Surrogate-model predictions

## Im3̄m tantalum(110)/P1̄ HZO(001) [baddeleyite (001)]
ML-estimated r2SCAN+rVV10 results
remark: this method failed a lab check: work of separation
work of separation: 2.57 J/m²